Estimates from a network trained on simulations for possibly hypothetical materials

| compound | space group | theory | remark | result |
|---|---|---|---|---|
| HfRh/β-Ga₂O₃(100) Schottky junction | - | ML-r²SCAN with HSE06 band edges | this method failed a lab check | n-type Schottky barrier 0.14 eV |
| glassy Si₀.₅₆Al₀.₂₅Y₀.₁₉OxNy (N/(N+O) = 0.1) | - | ML-r²SCAN+rVV10 | a learned potential made the glass | mass density (ρ) 3.17 g/cm3 |
| In₀.₃₁₂₅Al₀.₆₂₅Ga₀.₀₆₂₅As₀.₀₆₂₅P₀.₉₃₇₅/GaP heterojunction grown on InSb(001) | - | ML-HSE06+SOC | this method failed a lab check | CBO (GaP relative to In₀.₃₁₂₅Al₀.₆₂₅Ga₀.₀₆₂₅As₀.₀₆₂₅P₀.₉₃₇₅) -0.40 eV |
| orthorhombic Rh₃Mn₂Ge | Cmmm, No. 65 | ML-r²SCAN | - | bulk modulus 193 GPa |
| tetragonal ordered AlSb₀.₅As₀.₅ | P4̄m2, No. 115 | ML-HSE | - | high-frequency dielectric constant 9.1 |
| spinel Mg₂GeO₄ | - | ML-r²SCAN+rVV10 | - | mean κ_lat at room temperature with no phonon–isotope scattering (r2SCAN phonon BTE) 38 W/mK |
| glassy Ge₆S₂₂Te₇₂ | - | ML-r²SCAN with HSE06's shift | a learned potential made the glass; this method failed a lab check | predicted E_g (Tauc) 0.61 eV |
| monoclinic NpPb₂K₃Se₆ | C2/m, No. 12 | ML-r²SCAN+rVV10 | - | Drude plasma frequency 1.07 eV |